Surrogate-model predictions

Calculations on a chromium interstitial adjacent to a nitrogen interstitial in diamond cubic Si with ML-estimated HSE06 yield a binding energy (positive if they attract) (Cr_i(+1) + N_i(0) → Cr_i–N_i(+1)) of 1.46 eV.

With ML-estimated HSE06, we obtain for germanium incorporated on the indium sublattice adjacent to antimony incorporated on the indium sublattice in CuAu-type InGaAs2 (alloy with ordered site occupancy) (remark: shallow levels aren't counted) a transition level below conduction band (+3/+1) of 0.05 eV.

Calculations on calcium incorporated on the strontium sublattice adjacent to gallium incorporated on the titanium sublattice in tetragonal SrTiO3 (I4/mcm) with ML-predicted HSE06 (remark: shallow levels aren't counted) yield a transition level above valence band (+1/-1) of 0.42 eV.

With surrogate HSE06, we obtain for aluminum incorporated on the yttrium sublattice adjacent to chlorine incorporated on the oxygen sublattice in bixbyite Y2O3 (remark: shallow levels aren't counted) a transition level below conduction band (+3/+1) of 5.14 eV.

Calculations on As on O's site next to a vacancy of Ga in β-Ga2O3 (C2/m) with surrogate HSE06 yield a binding energy (positive if they attract) (As_O(-1) + v_Ga(-3) → As_O–v_Ga(-4)) of -0.14 eV.

With ML-predicted HSE06, we obtain for copper incorporated on the gallium sublattice adjacent to a nitrogen interstitial in zinc-blende GaAs a binding energy (positive if they attract) (Cu_Ga(-1) + N_i(0) → Cu_Ga–N_i(-1)) of 0.91 eV.

With ML-HSE06, we obtain for calcium incorporated on the gallium sublattice adjacent to sodium incorporated on the gallium sublattice in cubic GaSb (remark: shallow levels aren't counted) a transition level above valence band (0/-1) of 0.12 eV.

With surrogate r²SCAN, we obtain for diffusion of indium-site manganese via indium vacancies in bixbyite In2O3 (Ia-3) (charge state +1) a migration barrier of 2.69 eV.

Calculations on Hf on Ga's site next to P on N's site in wurtzite GaN (P63mc) with surrogate HSE06 yield a binding energy (positive if they attract) (Fermi level at the valence band's top) of -0.38 eV.

Calculations on beryllium incorporated on the aluminum sublattice adjacent to indium incorporated on the aluminum sublattice in 2H-AlN with surrogate HSE06 yield a binding energy (positive if they attract) (between neutral defects) of 0.09 eV.

With estimated HSE06, we obtain for calcium incorporated on the carbon sublattice adjacent to germanium incorporated on the carbon sublattice in 4H-SiC (P63mc) (remark: shallow levels aren't counted) a transition level above valence band (+2/+1) of 0.85 eV.

With ML-HSE06, we obtain for lutetium incorporated on the hafnium sublattice adjacent to a chromium interstitial in baddeleyite-type HfO2 (remark: shallow levels aren't counted) a transition level above valence band (-2/-3) of 5.67 eV.

With surrogate HSE06, we obtain for silver incorporated on the zinc sublattice adjacent to manganese incorporated on the zinc sublattice in B4 ZnO a binding energy (positive if they attract) (Fermi level at the conduction band's bottom) of 0.14 eV.

Calculations on boron incorporated on the beryllium sublattice adjacent to titanium incorporated on the beryllium sublattice in wurtzite BeO (P63mc) with ML-predicted HSE06 yield a binding energy (positive if they attract) (B_Be(+1) + Ti_Be(+2) → B_Be–Ti_Be(+3)) of -1.26 eV.

Calculations on lithium incorporated on the magnesium sublattice adjacent to antimony incorporated on the magnesium sublattice in rock-salt MgO with surrogate HSE06 (remark: shallow levels aren't counted) yield a transition level above valence band (+1/0) of 3.35 eV.

With surrogate HSE06, we obtain for substitutional indium adjacent to substitutional palladium in diamond-cubic Ge (Fd-3m) (remark: shallow levels aren't counted) a transition level above valence band (-1/-2) of 0.75 eV.